Approximate values: calculated results with some random noise added.

For chromium germanium telluride (0001) (R-3) deposited on cadmium sulfide (10-10) (P6_3mc), the valence-band offset (CrGeTe3 minus CdS) expected from approximate r²SCAN+rVV10 with HSE06 band edges is about 0.4 eV.
For tin telluride (100) (Fm-3m) deposited on manganese(II) oxide (100) (Fm-3m), the valence-band offset (SnTe minus MnO) expected from approximate r²SCAN+rVV10 with HSE06 band edges is about 1.4 eV.
The short answer is that the approximate r²SCAN+rVV10 with HSE06 band edges valence-band offset (NaErS2 minus VFeSb) for NaErS2(10-14) (R-3m) deposited on VFeSb(110) (F-43m) (remark: 4f levels left out) is -1.9 eV.
Note that the approximate r²SCAN+rVV10 with HSE06 band edges valence-band offset (K2PtS2 minus CaGe2O5) for K2PtS2(001) (Immm) deposited on CaGe2O5(10-1) (P-1) is about 2.34 eV.
The valence-band offset (CaSc2O4 minus AlNbO4) that approximate r²SCAN+rVV10 with HSE06 band edges assigns to calcium scandate (100) (Pnma) deposited on aluminum niobate (001) (C2/m) is about 2.0 eV.
The value we adopt for the approximate r²SCAN+rVV10 with HSE06 band edges valence-band offset (Mg3Sb2 minus CdSnP2) of magnesium antimonide (10-11) (P-3m1) deposited on cadmium tin phosphide (110) (I-42d) is about 0.79 eV.
Approximate r²SCAN+rVV10 with HSE06 band edges puts the valence-band offset (CdSe minus Fe2O3) for cadmium selenide (111)A (F-43m) deposited on ferric oxide (0001) (R-3c) at about 1.8 eV.
As for R-3m Sb2Te3(0001) on Pm-3m K3OI(100), the valence-band offset (Sb2Te3 minus K3OI) with approximate r²SCAN+rVV10 with HSE06 band edges comes out at 0.52 eV.
Approximate r²SCAN+rVV10 with HSE06 band edges puts the valence-band offset (Fe2O3 minus CdSe) for R-3c Fe2O3(0001) on P63mc CdSe(0001)A at -0.48 eV.
The approximate r²SCAN+rVV10 with HSE06 band edges number for the valence-band offset (BeS minus LiAlSi) of beryllium sulfide (110) (F-43m) deposited on LiAlSi(110) (F-43m) is about -2.1 eV.
In approximate r²SCAN+rVV10 with HSE06 band edges, the valence-band offset (CaTa4O11 minus SiGe) associated with CaTa4O11(11-20) (P6_322) deposited on SiGe(110) (F-43m) is -4.05 eV.
As for molybdenum disulfide (0001) (R3m) deposited on NaInS2(10-14) (R-3m), the valence-band offset (MoS2 minus NaInS2) with approximate r²SCAN+rVV10 with HSE06 band edges comes out at about 0.11 eV.
Here the valence-band offset (RuP2 minus CaCl2) for ruthenium diphosphide (101) (Pnnm) deposited on calcium chloride (010) (Pnnm) is given by approximate r²SCAN+rVV10 with HSE06 band edges as 2.99 eV.
Within approximate r²SCAN+rVV10 with HSE06 band edges, the valence-band offset (ZnP2 minus TiS2) for zinc diphosphide (001) (P4_32_12) deposited on titanium disulfide (0001) (P-3m1) comes to about -0.6 eV.
System: Sr3BiN(110) (Pm-3m) deposited on cesium tellurium chloride (110) (Fm-3m); functional: approximate r²SCAN+rVV10 with HSE06 band edges; valence-band offset (Sr3BiN minus Cs2TeCl6): about 3.27 eV.
